crystal & symmetry & case & method & remark & result \\
\hline
Mg$_2$V$_3$ZnP$_2$O$_{11}$ & Immm & (101) slab, from the bulk band edges & ML-HSE06 & - & ionization potential 4.09 eV \\
Tl(0001) bonded to corundum-structured Ga$_2$O$_3$(11$\bar{2}$0) & - & - & ML-r2SCAN+rVV10 with HSE06 band edges & - & electron barrier 0.26 eV \\
Sr$_3$Sn$_{11}$ & Immm & (010) slab & ML-r2SCAN & - & surface energy 0.40 J/m² \\
ScNiIr$_2$ & C2/m & - & ML-revTPSS & - & formation energy -0.55 eV per atom \\
Ta$_2$Ti$_2$Zn$_3$Co$_2$ & P1 & - & ML-r2SCAN & - & bulk modulus 156 GPa \\
BrIOSr₂ & C2/m, #12 & - & ML-TASK & - & predicted band gap 5.29 eV \\
TaPd$_2$Se$_4$ & Pmc2$_1$ & neutral palladium vacancy, Pd-rich & ML-r2SCAN & - & formation energy 1.37 eV \\
Na$_4$Si$_{11}$Ir$_2$O$_{27}$ & P$\bar{1}$ & - & ML-r2SCAN & - & hole mass 10.0 m_e \\
RbPbPSe$_4$ & P2$_1$/m & Pb/P site exchange, charge: 0 & ML-r2SCAN+rVV10 & - & energy to exchange two nearby atoms 1.95 eV \\
V$_6$Mn$_2$Al & C2/m & - & ML-r2SCAN & - & predicted band gap 0.00 eV \\
TaGe$_2$ & P6/mmm & (0001) slab & ML-r2SCAN+rVV10 & - & work function 4.84 eV \\
Fe$_3$Si contact to Si(001), with interfacial Al & - & - & ML-r2SCAN & - & interface energy 2.01 J/m² \\
Cs$_3$Nd(PO$_4$)$_2$ & P2$_1$/m & - & ML-HSE06 & 4f levels left out & predicted band gap 6.46 eV \\
F in Ag at 550 K & - & - & ML-r2SCAN & - & free energy of segregation to grain boundaries -0.62 eV \\
FrTl4Br5 & Immm & (100) surface, from the bulk band edges & ML-r2SCAN+rVV10 & - & ionization potential 5.43 eV \\
Li$_2$MgSiS$_4$ & Pmn2$_1$ & (010) slab & an ML model of the study of adsorption in HSE06+D4 (starting from r2SCAN's structures) & - & adsorption energy of O by HSE06+D4 1.70 eV \\
GeSi2As3 & C2/m & - & ML-r2SCAN & - & electronic permittivity by r2SCAN 10.2 \\
C$_{17}$H$_{11}$NdO$_{11}$ & P$\bar{1}$ & - & ML-r2SCAN+rVV10 & - & formation energy -0.75 eV per atom \\
glassy Al-Mg-Ti-Si-O (cation ratio Al:Mg:Ti:Si = 41:40:10:9) & - & - & ML-HSE06 & a learned potential made the glass & predicted gap with tail states 4.68 eV \\
In0.4375Ga0.5625As/GaAs on GaSb(001) & - & - & ML-HSE06 + spin-orbit coupling & this method failed a lab check & hole barrier from the first layer into the second -0.14 eV \\
Al0.4375Ga0.5625Sb/InP0.5Sb0.5 on InP0.5Sb0.5(110) & - & - & ML-HSE06 + spin-orbit coupling & this method failed a lab check & hole barrier from the first layer into the second 0.22 eV \\
amorphous Te23As25Ge11P41 & - & - & ML-r2SCAN+rVV10 & a learned potential made the glass & formation energy 0.13 eV/atom \\
Bi$_3$ErTi$_4$O$_{14}$ & R$\bar{3}$m & (11$\bar{2}$0) slab & ML-RPBE & - & adsorption energy of N by RPBE 2.25 eV \\
YBO$_3$(100) covered by MgS(100) & - & - & ML-r2SCAN+rVV10 with HSE06 band edges & - & valence offset (film less substrate) 2.06 eV \\